Estimates for ideal, clean interfaces

Compound & Functional & Separation work [J m⁻²] \\
\hline
cubic TiN(100) on a hexagonal BaAg5(10-10) substrate & estimated r2SCAN+rVV10 & 1.15 \\